| formula | theory | remark | φBn [eV] |
|---|---|---|---|
| YGa2 on a Si(110) substrate | ML-r2SCAN with HSE06 band edges | this method failed a lab check | 0.4 |